A fitted model's guesses for possibly hypothetical materials:

1. SrLaNiGe2Rh (space group #187): ML-r2SCAN, from the Fermi surface direction-averaged plasma frequency 4.0 eV
2. NaIr2Si2 (space group #139): ML-r2SCAN plasma energy ħω_p (r2SCAN) 4.6 eV
3. Y3Fe4Al2 (space group P-1): ML-r2SCAN bare plasma frequency ωpl 2.1 eV
4. Hf2AgBi (space group #194): ML-r2SCAN plasma energy ħω_p (r2SCAN) 3.4 eV
5. La2Hf3GaIr2 (space group #63): ML-r2SCAN bare plasma frequency ωpl 2.7 eV
6. Pt4IrAg (space group C2/c): ML-r2SCAN bare plasma frequency ωpl 3.9 eV
7. CaAu2BiSb (space group #11): ML-r2SCAN+rVV10 bare plasma frequency ωpl 3.4 eV
8. MgTiPt4Zn2 (space group #189): ML-r2SCAN bare plasma frequency ωpl 4.4 eV
9. Fe2SbGe (space group Pm-3m): ML-r2SCAN bare plasma frequency ωpl 4.2 eV
10. La2PdPt4Si3 (space group P-4m2): ML-r2SCAN bare plasma frequency ωpl 4.0 eV
11. Bi3CuMg3 (space group #12): ML-r2SCAN bare plasma frequency ωpl 3.5 eV
12. CdIrBr6 (space group #163): ML-r2SCAN+U+rVV10 bare plasma frequency ωpl 0.9 eV
13. TaV10SiMo8 (space group #5): ML-r2SCAN bare plasma frequency ωpl 4.0 eV
14. Sc2Ti4Mn2SiMo (space group Cmcm): ML-r2SCAN bare plasma frequency ωpl 2.1 eV
15. NaZr2CSe2 (space group #166): ML-r2SCAN+rVV10 bare plasma frequency ωpl 3.3 eV
16. YInAsSe (space group #160): ML-r2SCAN+rVV10 bare plasma frequency ωpl 3.2 eV
17. Ga5AlIn (space group P4/mmm): ML-r2SCAN bare plasma frequency ωpl 9.1 eV
18. Gd3Cr3Zn (space group #63): ML-r2SCAN bare plasma frequency ωpl 2.1 eV
19. La6Ge2BiTe3 (space group #160): ML-r2SCAN+rVV10 bare plasma frequency ωpl 2.3 eV
20. FePd2Al3 (space group #65): ML-r2SCAN bare plasma frequency ωpl 4.6 eV
21. Sr2MnNb3Ge4 (space group #115): ML-r2SCAN bare plasma frequency ωpl 2.4 eV
22. Y2Fe3Cu3Si4 (space group P2): ML-r2SCAN bare plasma frequency ωpl 1.8 eV
23. Ca5Sb9 (space group #43): ML-r2SCAN bare plasma frequency ωpl 2.2 eV
24. Sc2Zr4N3S3 (space group #15): ML-r2SCAN plasma energy ħω_p (r2SCAN) 3.3 eV
25. TaAl2V2TeAu3 (space group #107): ML-r2SCAN bare plasma frequency ωpl 2.8 eV
26. Tl2Si15Ge14P5 (space group P63/m): ML-r2SCAN bare plasma frequency ωpl 1.5 eV
27. Sn6Ge (space group #4): ML-r2SCAN bare plasma frequency ωpl 2.3 eV
28. AuZnPb (space group #194): ML-r2SCAN bare plasma frequency ωpl 7.1 eV
29. Ga3Co8Ge4Ru (space group R-3m): ML-r2SCAN bare plasma frequency ωpl 4.1 eV
30. Sc2MoPt9 (space group #123): ML-r2SCAN bare plasma frequency ωpl 2.8 eV
31. Zn2InGa6Bi3Au8 (space group P3m1): ML-r2SCAN bare plasma frequency ωpl 5.2 eV
32. Rh2Co2Ni (space group #71): ML-r2SCAN bare plasma frequency ωpl 5.8 eV